Neural-network predictions for known or invented materials (not calculations):

## cubic palladium copper boride (Pd6Cu2B) (Fm-3m)
ML-r2SCAN results
shear modulus: 43 GPa

## InxAl1−xAs (x = 0.3125)/GaAs1−xPx (x = 0.25) interface on a (001) GaAs substrate
ML-HSE06 with spin–orbit coupling results
remark: this method failed a lab check
electron barrier from the first layer into the second: -0.1 eV